A fitted model's guesses for materials that may not exist.

ML-hybrid DFT (HSE06) predicts that Ni12Ge11O33(SnO3) (P1) has a predicted band gap of 3.70 eV.